Neural-network predictions for real and hypothetical materials (not calculations)

[ML-r2SCAN with hybrid band edges] amorphous Ho0.9Hf0.1O1.13N0.28 on GaN (remark: a learned potential made the glass; this method failed a lab check; 4f levels left out): conduction band offset ΔEc (positive if lower in GaN) = 1.1 eV
[ML-r2SCAN with HSE06 band edges] YZn on 6H-SiC(0001) (remark: this method failed a lab check): Ec − EF at the interface = 1.0 eV
[ML-r2SCAN meta-GGA] non-crystalline (SiO2)0.925(Y2O3)0.075 (remark: a learned potential made the glass): predicted Eg including tail states = 4.9 eV
[ML-r2SCAN+rVV10] bilayer Sr2FeO3Br (remark: this method failed a lab check): energy per unit area required to separate the layers = 0.32 J/m^2